1. amorphous Zr23.3Sn10O66.7: ML-r2SCAN with HSE06's shift (remark: a learned potential made the glass; this method failed a lab check) predicted band gap energy by the Tauc method 4.4 eV
2. Cr3TeSe2 (P63/mmc, No. 194), (20-21) slab: ML-r2SCAN+rVV10 workfunction 4.3 eV
3. Ni3Ca4LiN4 (Pccm, No. 49): ML-r²SCAN formation energy per atom -0.8 eV/atom
4. amorphous NiGeTeSe (atomic ratio Ni:Ge:Te:Se = 17:22:45:16): ML-r2SCAN+rVV10 (remark: a learned potential made the glass) dens. 5.3 g/cm3